Crystal  Symmetry  System  Theory  Remark  Result
K3Nb2O9U  P-3m1, No. 164  -  ML-r2SCAN+U and HSE06  -  high-frequency relative permittivity 4.58
Co4Fe3Si  Im-3m, No. 229  -  ML-DFT-r2SCAN  -  bulk modulus B 216 GPa
Ag2CoF5  C2/c  -  ML-r2SCAN+U  -  hole effective mass 6.1 m_0
Ta5Al3  I4/mcm  (101) surface  ML-DFT-r2SCAN  -  specific surface energy 2.48 J/m²
CrF6Sb  R-3, No. 148  -  ML-DFT-HSE06  -  estimated band gap 3.69 eV
PtRhZr4  I422, No. 97  (3 3 2) surface  ML-DFT-r2SCAN  -  specific surface energy 1.84 J/m²
La2SiO5 (010) (P21/c) contacted by Nb2Se3 (10-1) (P21/m)  -  -  ML-r2SCAN+rVV10 with HSE06 band edges  this method failed a lab check  n-type Schottky barrier height 3.24 eV
Be on a 4H-SiC (000-1) substrate  -  -  ML-r2SCAN with HSE06 band edges  this method failed a lab check  n-type Schottky barrier height 2.05 eV
amorphous SiO2/HfO2 stack with an oxide layer whose cations are 75% samarium and 25% holmium  -  -  ML-DFT-r2SCAN  a learned potential made the glass; this method failed a lab check; the HfO2 is largely crystalline  Vt shift -0.462 V
BiMoO4Cl  Pca21  at 300 K  ML-DFT-r2SCAN  -  lattice contribution to thermal conductivity in the isotopically pure limit 1.24 W m⁻¹ K⁻¹
MnVO4  C2/m  at 300 K  ML-r2SCAN+U  -  lattice contribution to thermal conductivity in the isotopically pure limit 7.6 W m⁻¹ K⁻¹
amorphous As64B36 oxynitride with 22% N  -  -  ML-DFT-r2SCAN  a learned potential made the glass  static dielectric constant 8.0
glassy 90.7MgO–9.3Nb2O5 (mol%)  -  -  ML-r2SCAN+rVV10  a learned potential made the glass  modulus of elasticity in tension 120 GPa
glassy 64.7SiO2–12.9P2O5–17.6ZnO–4.7La2O3 (mol%)  -  -  ML-r2SCAN+rVV10  a learned potential made the glass  ΔEf -2.76 eV atom⁻¹
CoAl(110) on MoB(110) (α-MoB structure)  -  -  ML-r2SCAN+rVV10  this method failed a lab check  W_sep 3.81 J/m²
iseite (Mn2Mo3O8)  -  Nb_Mo  an ML model of the study of a defect (r2SCAN, against HSE06's band edges)  further charges may be stable  defect formation energy E_f (EF at midgap, most favorable chemical potentials) 1.47 eV